Estimated by a model fitted to DFT

Fe(110) on Al-ended Ti2AlN(0001) (211 MAX structure) / ML-predicted r2SCAN+rVV10 (remark: this method has passed no lab check, and failed one on pairs that react) / ideal work of separation (W_sep) 3.92 J m⁻²
film of Ba(110) on N-terminated Ti₃AlN(111) / ML-predicted r2SCAN+rVV10 (remark: this method has passed no lab check, and failed one on pairs that react) / ideal work of separation (W_sep) 1.82 J m⁻²
P3121 BaZnO2(10-10) on I41/amd ScPO4(100) / ML-predicted r2SCAN+rVV10 / separation work 1.51 J m⁻²
B₂₇-TiB(001)/rhombohedral Sb(0001) / ML-predicted r2SCAN+rVV10 / separation work 1.96 J m⁻²
bcc Cr(100)/delafossite PtCoO₂(0001) / ML-predicted r2SCAN+rVV10 / separation work 5.8 J m⁻²
tetragonal HfO₂(101)/rhombohedral Bi₂Se₃(0001) / ML-predicted r2SCAN+rVV10 / separation work 0.29 J m⁻²
TaN(11-20) (P-62m)/L-Mg₂NF(001) / ML-predicted r2SCAN+rVV10 (remark: this method failed a lab check: work of separation) / separation work 2.06 J m⁻²
fcc Pd(100)/orthorhombic Sb₂S₃(101) / ML-predicted r2SCAN+rVV10 (remark: this method failed a lab check: work of separation) / separation work 2.39 J m⁻²
P6/mmm TiB2(0001) on R-3m MgCN2(11-20) / ML-predicted r2SCAN+rVV10 (remark: this method failed a lab check: work of separation) / separation work 2.47 J m⁻²
hexagonal NdGa₂(0001)/hexagonal NbAu₂(10-11) / ML-predicted r2SCAN+rVV10 / separation work 3.06 J m⁻²
Fd-3m LaRu2(111) on Fd-3m LaPt2(111) / ML-predicted r2SCAN+rVV10 / separation work 3.44 J m⁻²
I4/mmm WSi2(101) on Im-3m W(100) / ML-predicted r2SCAN+rVV10 / separation work 4.93 J m⁻²
cubic SrHg(100)/tetragonal WSi₂(110) / ML-predicted r2SCAN+rVV10 / separation work 2.08 J m⁻²
Fm-3m Co2MnGa(110) on R-3m KPrTe2(10-14) / ML-predicted r2SCAN+rVV10 (remark: this method failed a lab check: work of separation) / separation work 1.2 J m⁻²
delafossite PtCoO₂(01-12)/orthorhombic PbO(100) / ML-predicted r2SCAN+rVV10 (remark: this method failed a lab check: work of separation) / separation work 0.64 J m⁻²
hexagonal TaB₂(10-11)/rhombohedral GeTe(11-20) / ML-predicted r2SCAN+rVV10 (remark: this method failed a lab check: work of separation) / separation work 1.41 J m⁻²
Pnma SrNbO3(010) on R-3m NaTmS2(10-14) / ML-predicted r2SCAN+rVV10 (remark: this method failed a lab check: work of separation) / separation work 1.9 J m⁻²
orthorhombic Ta₃N₅(110)/monoclinic LaNbO₄(010) / ML-predicted r2SCAN+rVV10 / separation work 1.26 J m⁻²
cubic MgAg(100)/bcc Na(100) / ML-predicted r2SCAN+rVV10 / separation work 1.13 J m⁻²
Pna21 BiInO3(100) on Fd-3m Mg2GeO4(110) / ML-predicted r2SCAN+rVV10 / separation work 2.83 J m⁻²
I4/mmm VNi3(001) on Cmcm CsCuO(100) / ML-predicted r2SCAN+rVV10 (remark: this method failed a lab check: work of separation) / separation work 1.95 J m⁻²
P-6m2 TaN(10-10) on Fd-3m ZnAl2O4(100) / ML-predicted r2SCAN+rVV10 (remark: this method failed a lab check: work of separation) / separation work 1.65 J m⁻²
hexagonal BaAg₅(0001)/cubic Ba₂MgWO₆(111) / ML-predicted r2SCAN+rVV10 (remark: this method failed a lab check: work of separation) / separation work 1.58 J m⁻²
tetragonal MoO₂(001)/tetragonal K₂UO₄(001) / ML-predicted r2SCAN+rVV10 (remark: this method failed a lab check: work of separation) / separation work 0.76 J m⁻²